Estimated by a model fitted to DFT

With ML-r²SCAN+rVV10, we obtain for Fm-3m Tl2PtCl6(111) on Fm-3m K2PdCl6(111) a W_sep of 0.33 J/m2. Calculations on Pmmn CuTe(001) on Pbam Y4C5(100) with ML-r²SCAN+rVV10 yield a W_sep of 1.13 J/m2. With ML-r²SCAN+rVV10, we obtain for Pnnm CuSe2(001) on P-3m1 Ta2C(10-10) a W_sep of 4.4 J/m2. With ML-r²SCAN+rVV10, we obtain for the tetragonal Zr₂Si (101)/bcc V (110) interface a W_sep of 3.78 J/m2. With ML-r²SCAN+rVV10, we obtain for the cubic YH₂ (110)/hexagonal NdGa₂ (0001) interface a W_sep of 1.87 J/m2. Calculations on the rhombohedral Bi (0001)/cubic TlBr (110) interface with ML-r²SCAN+rVV10 (remark: this method failed a lab check: work of separation) yield a W_sep of 0.33 J/m2. Calculations on the fcc Co (100)/bcc Na (111) interface with ML-r²SCAN+rVV10 yield a W_sep of 1.42 J/m2. Calculations on the L12 ScRh₃ (100)/monoclinic Y₂SiO₅ (111̄) interface with ML-r²SCAN+rVV10 (remark: this method failed a lab check: work of separation) yield a W_sep of 1.44 J/m2.